Formula	Symmetry	Functional	Result
Ca₃AgSn₃	C2/m, #12	ML-r²SCAN, quasi-harmonic to first order	average linear CTE at 300 K (r2SCAN) 16.3 10⁻⁶/K
Ce₇Ti₅P₇Pb₇N₆	P4/nmm, #129	ML-r²SCAN, quasi-harmonic to first order	average linear CTE at 300 K (r2SCAN) 12.2 10⁻⁶/K
Ca₃TiCo₄	Im3̄m, #229	ML-r²SCAN, quasi-harmonic to first order	average linear CTE at 300 K (r2SCAN) 15.8 10⁻⁶/K
Ca₃Nb₆O₁₁	P3̄m1, #164	ML-r²SCAN	α_V/3 at 300 K 5.7 10⁻⁶/K
Cd2SiO4	Pnma	ML-r²SCAN, quasi-harmonic to first order	average linear CTE at 300 K (r2SCAN) 6.6 10⁻⁶/K
SmMg7Tl2	Imm2	ML-r²SCAN	α_V/3 at 300 K 19.1 10⁻⁶/K
La₆Hf₂ZrGe₂N₂	P3̄m1, #164	ML-r²SCAN	α_V/3 at 300 K 9.5 10⁻⁶/K
In₆As₃WO₁₈	R3̄, #148	ML-r²SCAN	α_V/3 at 300 K 6.6 10⁻⁶/K
CrB-type tantalum monoboride	-	ML-r²SCAN	α_V/3 at 300 K 4.8 10⁻⁶/K
Ti₇Pd	R3̄m, #166	ML-r²SCAN, quasi-harmonic to first order	average linear CTE at 300 K (r2SCAN) 8.8 10⁻⁶/K
YC3N5	P21/m	ML-r²SCAN	α_V/3 at 300 K 8.9 10⁻⁶/K
Zr₃AlC	Cmcm, #63	ML-r²SCAN, quasi-harmonic to first order	average linear CTE at 300 K (r2SCAN) 6.7 10⁻⁶/K
Ga₈SbAs₇	F4̄3m, #216	ML-r²SCAN	α_V/3 at 300 K 6.7 10⁻⁶/K
TaNi₅B₂	Immm, #71	ML-r²SCAN, quasi-harmonic to first order	average linear CTE at 300 K (r2SCAN) 8.8 10⁻⁶/K
aluminium arsenate	P2₁/c, #14	ML-r²SCAN, quasi-harmonic to first order	average linear CTE at 300 K (r2SCAN) 5.7 10⁻⁶/K
CsCuFe₂Se₄	Ccc2, #37	ML-r²SCAN+rVV10, quasi-harmonic to first order	average linear CTE at 300 K (r2SCAN) 17.4 10⁻⁶/K
molybdenum(VI) dichloride dioxide	Cc, #9	ML-r²SCAN, quasi-harmonic to first order	average linear CTE at 300 K (r2SCAN) 24.1 10⁻⁶/K
MgV₂As	Cmcm, #63	ML-r²SCAN, quasi-harmonic to first order	average linear CTE at 300 K (r2SCAN) 12.7 10⁻⁶/K
Y₂ZrO₅	C2/c, #15	ML-r²SCAN, quasi-harmonic to first order	average linear CTE at 300 K (r2SCAN) 6.1 10⁻⁶/K
Ta₇Fe	R3̄m, #166	ML-r²SCAN, quasi-harmonic to first order	average linear CTE at 300 K (r2SCAN) 6.4 10⁻⁶/K
CuMgVO4	Cmcm	ML-r²SCAN	α_V/3 at 300 K 12.5 10⁻⁶/K
ZrCo₄Ga	F4̄3m, #216	ML-r²SCAN, quasi-harmonic to first order	average linear CTE at 300 K (r2SCAN) 13.2 10⁻⁶/K
Ti3MoIr5OsRh	I-4	ML-r²SCAN, quasi-harmonic to first order	average linear CTE at 300 K (r2SCAN) 6.8 10⁻⁶/K
FeCd₃N₄	C2/m, #12	ML-r²SCAN, quasi-harmonic to first order	average linear CTE at 300 K (r2SCAN) 11.2 10⁻⁶/K